{"formula": "rhombohedral InSe(0001) on a Bi2GeTe4(0001) substrate", "xc": "ML-r²SCAN+rVV10", "remark": "this method failed a lab check", "work of separation (WoS) [J m⁻²]": 0.24}